* ReLiRbCl6 (P-31c): ML-DFT-r2SCAN energy separation to the next valence band of the same spin 0.000 eV
* AuNaF4 (Fddd): ML-DFT-r2SCAN bulk modulus B 32 GPa
* WRh2Sm (Ama2): ML-DFT-r2SCAN stiffness coefficient c11 261 GPa
* In4Mg3Y2Ge (P4/mmm): ML-DFT-r2SCAN longitudinal wave velocity 3.99 km/s